compound, space group, functional, "absorption cross section per particle volume (C_abs/V) for a small sphere immersed in water, 700 to 1350 nm [μm²/μm³]"
Ga₄La₅Zn, #123, ML-r²SCAN, 3.69
CaCu3Ge2, C2/m, ML-r²SCAN, 5.87
AuBi₂La, #129, ML-r²SCAN, 4.50
Sr₃Zn, #123, ML-r²SCAN, 7.02
BNbTa₂, #63, ML-r²SCAN, 4.49
In₃Ni₄, #71, ML-r²SCAN, 6.00
B₆Mg₄Ti₁₅, #161, ML-r²SCAN, 5.09
AuCr₂F, #123, ML-r²SCAN, 6.96
La2CuSi3, Fmmm, ML-r²SCAN, 4.88
CaIr₆N, #187, ML-r²SCAN, 3.34
AsMo₅Si₂, #140, ML-r²SCAN, 4.08
Rh₄Y₃Zn, #166, ML-r²SCAN, 5.58